| Formula | Space group | Case | Method | Remark | Result |
|---|---|---|---|---|---|
| calcium gold oxide CaAu2O4 | I41/a, no. 88 | H_i | ML-HSE | further charges may be stable | charge-state transition level (+/0) referenced to the VBM 2.39 eV |
| NiSn5Pt4Rh2Au4 | P-1, no. 2 | - | ML-r²SCAN | - | unscreened plasma frequency 3.96 eV |
| Ti | Pm-3n, no. 223 | isolated Fe impurity | ML-r²SCAN | - | enthalpy of dissolution of the solute from its elemental form 0.22 eV |
| HfTaCN | P312, no. 149 | - | ML-r²SCAN | - | bulk modulus B 300 GPa |
| Ru alloyed with Se (T = 600 K) | - | - | ML-r²SCAN | - | Gibbs free energy of grain boundary segregation -1.23 eV |
| antifluorite Rh2P(111) contact to β-TeO3(10-11) | - | - | ML-r²SCAN+rVV10 with HSE06 band edges | this method failed a lab check | n-type SBH -0.05 eV |
| cubic CoGa(110)/foordite SnNb2O6(100) interface | - | - | ML-r²SCAN+rVV10 | this method failed a lab check | work of separation per unit area 0.66 J m-2 |
| monoclinic Gd3BiO3(100)/rhombohedral TlErS2(0001) heterojunction | - | - | ML-r²SCAN+rVV10 with HSE06 band edges | 4f levels left out | VBM of Gd3BiO3 relative to TlErS2 1.85 eV |
| intermetallic CaRh4Ga6 | P-6m2, no. 187 | - | ML-r²SCAN | - | unscreened plasma frequency 4.32 eV |
| AlxGa1−xN (x = 0.125)/In0.0625Al0.0625Ga0.875N interface on a (0001) GaN substrate | - | - | ML-HSE06 + spin-orbit coupling | this method failed a lab check | VBM of Al0.125Ga0.875N relative to In0.0625Al0.0625Ga0.875N -0.14 eV |
| manganese cobalt arsenide MnCo2As | I-4m2, no. 119 | (100)-oriented surface | ML-r²SCAN | - | surface energy 1.08 J m-2 |
| Zn(SCN)2 | P-1 | - | ML-HSE | - | predicted energy gap 4.29 eV |
| InxAl1−xAs (x = 0.0625)/Si1−xGex (x = 0.4375) interface on a (110) GaAs substrate | - | - | ML-HSE06 + spin-orbit coupling | this method failed a lab check | VBM of In0.0625Al0.9375As relative to Si0.5625Ge0.4375 -0.72 eV |
| Mg4ZnO5 | R3m | (0001) surface, from the bulk band edges | ML-r²SCAN+rVV10 | - | valence band maximum below the vacuum level 5.29 eV |
| IrPS | P213, no. 198 | Si_S | ML-r²SCAN with HSE06 band edges | further charges may be stable | charge-state transition level (0/-) referenced to the VBM 0.83 eV |
| strontium vanadium nitride SrVN2 | Cmce, no. 64 | - | ML-r²SCAN | - | r2SCAN high-frequency relative permittivity 11.7 |
| Hf21Al7Mo3N11 | Cmcm | - | ML-r²SCAN | - | average linear thermal expansivity at room temperature 6.9 ppm/K |
| Hg in Cu at 750 K | - | - | ML-r²SCAN | - | Gibbs free energy of grain boundary segregation -0.52 eV |
| orthorhombic Cu2SnTe3(010) contact to orthorhombic Bi2GeO5(100) | - | - | ML-r²SCAN+rVV10 with HSE06 band edges | this method failed a lab check | n-type SBH 0.38 eV |
| 1L InSe supported on In(101) | - | - | ML-r²SCAN+rVV10 | - | Wad (unrelaxed) 0.35 J m-2 |
| CuGa2/BeTe(001) contact | - | - | ML-r²SCAN | - | interfacial energy 0.61 J m-2 |
| CaNiSi | P213 | Ni and Si on each other's sites, charge: 0 | ML-r²SCAN | - | total energy change on exchanging the positions of two nearby atoms 2.15 eV |
| amorphous Si0.93Sc0.07O1.478N0.324 | - | - | an ML model of a learned potential | - | mass density 2.47 g/cm^3 |
| Na2GeS3 | C2/c, no. 15 | - | ML-r²SCAN | - | static dielectric constant ε0 8.4 |
| Ca4H6O | P42/nmc | Ca on H's site | ML-r²SCAN with HSE06 band edges | further charges may be stable | charge-state transition level (+/0) referenced to the VBM 3.01 eV |
| sodium barium gallium nitride NaBaGa3N4 | P2/m, no. 10 | v_N^0, N-rich | ML-r²SCAN | - | E_form 2.40 eV |
| ZnGeO3(0001) surface | R-3, no. 148 | from the bulk band edges | ML-HSE | - | valence band maximum below the vacuum level 7.51 eV |
| amorphous (ZrO2)0.63(GeO2)0.28(SiO2)0.09 | - | - | ML-r²SCAN+rVV10 | a learned potential made the glass | mass density 4.84 g/cm^3 |
| lanthanum tantalum silicide La5TaSi4 | P4/m, no. 83 | (120)-oriented surface | ML-r²SCAN+rVV10 | - | surface energy 1.22 J m-2 |
| SeH2 | P212121, no. 19 | - | ML-HSE | - | predicted energy gap 4.41 eV |
| amorphous Al59Si25Ca16 oxynitride with 20% N | - | - | ML-r²SCAN with HSE06's shift | a learned potential made the glass; this method failed a lab check | predicted Eg (Tauc) 5.23 eV |
| cobalt indium arsenide Co6InAs | P4/mmm, no. 123 | - | ML-r²SCAN | - | unscreened plasma frequency 4.84 eV |